Approximate values from a learned model for known or invented materials (not first-principles results):

Ba4Se3SO16 [Pna21] (absolute temperature 300 K) was studied in ML-r²SCAN, where its phonon thermal conductivity equals 0.67 W m-1 K-1.
Within ML-r²SCAN, BaZn(ZrN2)2 [Pbca] (absolute temperature 300 K) is found to have a phonon thermal conductivity of 3.27 W m-1 K-1.
Within ML-r²SCAN+U, BaGa2O(AsO4)2 [C2] (absolute temperature 300 K) is found to have a phonon thermal conductivity of 2.02 W m-1 K-1.
SrAu2GeS4 [C2221] (absolute temperature 300 K) was studied in ML-r²SCAN, where its phonon thermal conductivity equals 0.84 W m-1 K-1.
Within ML-r²SCAN, Ca3La2Mg6In4N12 [P-1] (at 300 K) is found to have a phonon thermal conductivity of 2.82 W m-1 K-1.
LuBiO3 [Pnma] (absolute temperature 300 K) was studied in ML-r²SCAN+U, where its phonon thermal conductivity equals 4.4 W m-1 K-1.
Sr5CaS6 [C2/m] (absolute temperature 300 K) was studied in ML-r²SCAN+rVV10, where its phonon thermal conductivity equals 7.9 W m-1 K-1.
Within ML-r²SCAN, PbAl2Sb2O7 [R32] (at 300 K) is found to have a phonon thermal conductivity of 2.07 W m-1 K-1.
BaNb2SiO8 [P-3] (absolute temperature 300 K) was studied in ML-r²SCAN, where its phonon thermal conductivity equals 2.18 W m-1 K-1.
Within ML-r²SCAN, Li2O [Fm-3m] (at 300 K) is found to have a phonon thermal conductivity of 22.4 W m-1 K-1.
Within ML-r²SCAN+rVV10, Cs8NiPt3S8 [Fmmm] (absolute temperature 300 K) is found to have a phonon thermal conductivity of 0.92 W m-1 K-1.
Within ML-r²SCAN, UTaNO4 [P21/c] (absolute temperature 300 K) is found to have a phonon thermal conductivity of 4.5 W m-1 K-1.
Within ML-r²SCAN+rVV10, Sr2MgSbAs [Cmc21] (absolute temperature 300 K) is found to have a phonon thermal conductivity of 2.64 W m-1 K-1.
MgAu2O4 [I41/amd] (absolute temperature 300 K) was studied in ML-r²SCAN, where its phonon thermal conductivity equals 15.0 W m-1 K-1.
Cu3As2O8 [P-1] (absolute temperature 300 K) was studied in ML-r²SCAN, where its phonon thermal conductivity equals 6.8 W m-1 K-1.
double perovskite LiLa2SbO6 (absolute temperature 300 K) was studied in ML-r²SCAN+rVV10, where its phonon thermal conductivity equals 2.72 W m-1 K-1.
Ba3Sr3Te3N2 [P21] (absolute temperature 300 K) was studied in ML-r²SCAN+rVV10, where its phonon thermal conductivity equals 0.96 W m-1 K-1.
SiBi2Se2O3 [P-42m] (absolute temperature 300 K) was studied in ML-r²SCAN, where its phonon thermal conductivity equals 1.21 W m-1 K-1.
Ca2Si3O8 [C2/m] (absolute temperature 300 K) was studied in ML-r²SCAN, where its phonon thermal conductivity equals 7.5 W m-1 K-1.
Be7SnTe8 [P3m1] (absolute temperature 300 K) was studied in ML-r²SCAN+rVV10, where its phonon thermal conductivity equals 12.7 W m-1 K-1.
Within ML-r²SCAN, Li2PdSb2O7 [Imma] (absolute temperature 300 K) is found to have a phonon thermal conductivity of 10.9 W m-1 K-1.
Li3AlMo2O6(TaO4)2 [P-1] (absolute temperature 300 K) was studied in ML-r²SCAN, where its phonon thermal conductivity equals 2.35 W m-1 K-1.
Within ML-r²SCAN, Rb4K2CuSi2O8 [P42/mnm] (absolute temperature 300 K) is found to have a phonon thermal conductivity of 1.07 W m-1 K-1.
Within ML-r²SCAN, Ba7SrIr7O23 [P-3m1] (absolute temperature 300 K) is found to have a phonon thermal conductivity of 2.01 W m-1 K-1.